Q: What does ML-DFT-r2SCAN give for an Er$_2$Pt/InGaAs$_2$ (001) Schottky junction?
A: The interfacial energy is -1.13 J m-2.

Q: What does ML-DFT-r2SCAN give for a Hf$_2$Ga/In$_2$AsP (110) Schottky junction?
A: The interfacial energy is -0.09 J m-2.

Task: estimate the ML-DFT-r2SCAN result for TiH2 on CdS(000-1).
Answer: interfacial energy -0.27 J m-2

Q: What does ML-DFT-r2SCAN give for a LaGe/Ge (111) Schottky junction?
A: The interfacial energy is 0.39 J m-2.

Task: estimate the ML-DFT-r2SCAN result for a Ti$_5$Si$_3$/N-terminated diamond (100) Schottky junction.
Answer: interfacial energy 1.85 J m-2

Task: estimate the ML-DFT-r2SCAN result for LaRh2 on AlP(001).
Answer: interfacial energy 0.00 J m-2

Q: What does ML-DFT-r2SCAN give for a MgRh/BP (001) Schottky junction?
A: The interfacial energy is 0.62 J m-2.

Task: estimate the ML-DFT-r2SCAN result for a LaGe/AlGaAs$_2$ (001) Schottky junction.
Answer: interfacial energy -0.54 J m-2

Task: estimate the ML-DFT-r2SCAN result for HfZn2 on O-terminated diamond(001).
Answer: interfacial energy -4.42 J m-2

Q: What does ML-DFT-r2SCAN give for a Cr/6H-SiC (0001) Schottky junction?
A: The interfacial energy is 2.30 J m-2.

Q: What does ML-DFT-r2SCAN give for a LaPt$_5$/AlGaAs$_2$ (110) Schottky junction?
A: The interfacial energy is 0.36 J m-2.

Task: estimate the ML-DFT-r2SCAN result for an Au$_3$In/GaP (100) Schottky junction.
Answer: interfacial energy 0.53 J m-2

Task: estimate the ML-DFT-r2SCAN result for a Hf$_5$Ge$_3$/Cd$_2$SeTe (110) Schottky junction.
Answer: interfacial energy 0.36 J m-2

Q: What does ML-DFT-r2SCAN give for Hf5Ga3 on InGaAs2(001)?
A: The interfacial energy is -0.11 J m-2.

Q: What does ML-DFT-r2SCAN give for a Rh$_3$Se$_8$/InAlP$_2$ (001) Schottky junction?
A: The interfacial energy is 0.45 J m-2.

Task: estimate the ML-DFT-r2SCAN result for a Mg/ZnTe (001) Schottky junction.
Answer: interfacial energy -0.42 J m-2

Q: What does ML-DFT-r2SCAN give for ZrPd3 on Ge(001)?
A: The interfacial energy is 0.92 J m-2.

Q: What does ML-DFT-r2SCAN give for an YC$_2$/diamond (110) Schottky junction?
A: The interfacial energy is 3.73 J m-2.

Q: What does ML-DFT-r2SCAN give for a V/AlN (10$\bar{1}$0) Schottky junction?
A: The interfacial energy is 2.13 J m-2.

Task: estimate the ML-DFT-r2SCAN result for a ScSn$_2$/GaAs (100) Schottky junction.
Answer: interfacial energy -0.01 J m-2

Task: estimate the ML-DFT-r2SCAN result for ErAs on InAlAs2(001).
Answer: interfacial energy 0.78 J m-2

Task: estimate the ML-DFT-r2SCAN result for a Sc$_3$Si$_5$/ZnTe (001) Schottky junction.
Answer: interfacial energy 0.25 J m-2

Q: What does ML-DFT-r2SCAN give for a FeB$_4$/α-Ga$_2$O$_3$ (0001) Schottky junction?
A: The interfacial energy is 0.74 J m-2.

Task: estimate the ML-DFT-r2SCAN result for a Ta$_2$C/Ga$_2$AsP (001) Schottky junction.
Answer: interfacial energy 1.12 J m-2